Values estimated by a neural network for possibly hypothetical materials (not simulated directly)

Si₂₅.₇Al₁₀.₅O₅₇.₅N₆.₄ glass / ML-DFT-r2SCAN (remark: a learned potential made the glass) / predicted gap with tail states 4.14 eV
LaTi₂Al₅ [I4/mmm], neutral Al vacancy (V_Al), μ_Al at the Al-rich limit / ML-DFT-r2SCAN / formation enthalpy 1.84 eV
β-Al0.25In0.25Ga1.5O3/β-In0.5Ga1.5O3 on β-Al1.25Ga0.75O3(010) / an ML model of a dielectric-dependent hybrid with spin–orbit coupling (remark: this method failed a lab check) / E_v(β-Al₀.₂₅In₀.₂₅Ga₁.₅O₃) - E_v(β-In₀.₅Ga₁.₅O₃) -0.05 eV
Fe3Ni4Ga [P4/mmm], (100) surface / ML-DFT-r2SCAN / ΔE_OH* (r2SCAN) -0.94 eV